Estimates, from a fitted model

Columns: ML-estimated band gap [electron-volts]; ML-estimated Debye temperature Θ_D [kelvin]; ML-estimated maximum zone-centre phonon frequency [cm⁻¹]; ML-estimated volume per atom [Å³]
LiGa0.8Al0.2S2 is 4.02 365 460 19.8
Mg₂SiS₃.₈Se₀.₂ is 3.93 408 550 20
Na₂Pb₃Ba₃O₉F₂ is 2.53 277 640 16.1
Fe₀.₃₁TePb₀.₆₉ is 0.29 154 150 30
Ni₂HgGeS₄ is 1.23 255 410 18.8
AlRhTeO₆ is 2.65 612 800 10.2
Ca₂Gd₅H₂ClO₁₀ (P1, #1) is 5.02 357 1400 13.8
ZnSc₂S₁.₅₇Se₂.₄₃ is 1.59 293 340 22